Machine-learning estimates, not calculations

- R-3m NaInSe2(01-12) on I4/mmm Sr4P2O(101): surrogate r2SCAN+rVV10 W_sep 0.6 J/m2
- Au(111) on B-ended AlB2(0001) (aluminium diboride structure): surrogate r2SCAN+rVV10 (remark: this method has passed no lab check, and failed one on pairs that react) W_sep 2.1 J/m2
- Im-3m Mo(110) on Pm-3m NiAl(111): surrogate r2SCAN+rVV10 W_sep 4.3 J/m2
- ScAl₃(111) (Pm-3m)/CuAlO₂(01-12) (R-3m): surrogate r2SCAN+rVV10 (remark: this method failed a lab check: work of separation) W_sep 1.3 J/m2